hexagonal ZnCo3Nb2 (P63/mmc)
functional: ML-r²SCAN
bulk modulus: 183 GPa

bilayer ScGeTe3
functional: ML-r2SCAN+rVV10
remark: this method failed a lab check
work of separation: 0.28 J/m²

W4C3O2 (R-3m), (11-20) surface
functional: ML-r²SCAN
surface energy: 3.5 J/m²

trigonal HfPt3Ag2Se6 (P-3m1)
functional: ML-r2SCAN+rVV10
bulk modulus: 70 GPa

amorphous Si92Al8 oxide
functional: ML-HSE06
remark: a learned potential made the glass
predicted gap with tail states: 6.3 eV

tetragonal Au2YbNaO6F (I-4m2)
functional: ML-HSE06
predicted band gap: 0.1 eV

cubic RuCaSrH6 (F-43m)
functional: ML-HSE06
predicted band gap: 4.0 eV

orthorhombic Cu2Dy2Ge3 (Cmcm), (011) face
functional: an ML model of the study of adsorption in HSE06+D4 (starting from r2SCAN's structures)
adsorption energy of O by HSE06+D4: -1.1 eV

amorphous Si–Al–Sc–O–N (26.4 at.% Si, 9.2 at.% Al, 2.7 at.% Sc, 43.8 at.% O and 17.9 at.% N)
functional: ML-HSE06
remark: a learned potential made the glass
predicted gap with tail states: 4.4 eV

amorphous MoB (atomic ratio Mo:B = 44:56)
functional: ML-r²SCAN
remark: a learned potential made the glass; the modulus is about 15% above a fully relaxed glass's
Young's modulus: 284 GPa

orthorhombic In2PbPo2S2 (Cccm), (010) face
functional: ML-r2SCAN+rVV10
surface energy: 0.3 J/m²

MgRh on GaN(0001)
functional: ML-r2SCAN with HSE06 band edges
remark: this method failed a lab check
electron barrier: 1.3 eV

orthorhombic HfMg6O8 (Cmcm), (011) face
functional: ML-r²SCAN
ionization energy: 5.6 eV

tetragonal Ga3In4ZnLa24 (P4/mmm)
functional: ML-r²SCAN
phonon-limited resistivity at 300 K: 177 μΩ cm

Ca2AgOsO6 (R3)
functional: ML-HSE06
electronic permittivity: 9

Re(0001) contact to ML PbI2
functional: ML-r2SCAN+rVV10
unrelaxed work of separation: 0.7 J/m²

Sr2W3S8 (P63mc), (10-10) surface
functional: ML-r²SCAN
surface energy: 0.7 J/m²

ZnTe0.5625Se0.4375/Zn0.9375Hg0.0625Te interface, coherently strained to (110)-oriented MgS0.5Se0.5
functional: ML-HSE06+SOC
remark: this method failed a lab check
hole barrier from the first layer into the second: -0.5 eV

ZrNbS4 (2L)
functional: ML-r2SCAN+rVV10
remark: this method failed a lab check
work of separation: 0.33 J/m²

Cu6GaSi (Fm-3m), (110) surface
functional: ML-r²SCAN
work function: 4.5 eV

orthorhombic Ni3Sc2Si4 (Cmce)
functional: ML-r²SCAN
predicted band gap: 0.0 eV

monolayer GeSe on Ru(0001)
functional: ML-r2SCAN+rVV10
unrelaxed work of separation: 2.5 J/m²

tetragonal ThOS(001)/rhombohedral CaPtF6(01-12) junction
functional: ML-r2SCAN+rVV10 with HSE06 band edges
valence offset (film less substrate): 2.6 eV

Pd(100) contact to ML phosphorene
functional: ML-r2SCAN+rVV10
unrelaxed work of separation: 3.1 J/m²

orthorhombic SrSnO3(001)/monoclinic Ga4GeO8(001) stack
functional: ML-r2SCAN+rVV10
remark: this method failed a lab check
work of separation: 2.3 J/m²

triclinic W8O25 (P1)
functional: ML-r²SCAN
electron effective mass: 1.1 electron masses

triclinic Al6O10 (P-1), (10-1) face
functional: ML-r²SCAN
ionization energy: 6.7 eV

amorphous Al41Sn34In25 oxide
functional: ML-r²SCAN
remark: a learned potential made the glass
static dielectric constant: 13

BaOs/amorphous ZrO2 interface
functional: ML-r²SCAN
remark: a learned potential made the glass; this method failed a lab check
effective work function: 3.6 eV

monoclinic SrB2O4 (strontium metaborate) (Cc)
functional: ML-r²SCAN
bulk modulus: 76 GPa

β-Ga1.75In0.25O3/β-Ga1.25Al0.75O3 interface, coherently strained to (001)-oriented β-In0.5Ga1.5O3
functional: an ML model of a dielectric-dependent hybrid+SOC
remark: this method failed a lab check
electron barrier from the first layer into the second: 0.6 eV

orthorhombic Co2W (Immm)
functional: ML-PBEsol+SOC
phonon-limited resistivity at 300 K: 27 μΩ cm